Estimates for ideal, clean interfaces

| formula | functional | remark | work of separation [J/m²] |
|---|---|---|---|
| CuPd(110)/β-gallia-structured Ga2O3(010) | ML-estimated r2SCAN+rVV10 | this method failed a lab check: a work of adhesion's change between two substrates | 1.87 |
| MoS2(0001) [P63/mmc] covered by Na2Se(111) [Fm-3m] | ML-estimated r2SCAN+rVV10 | - | 0.28 |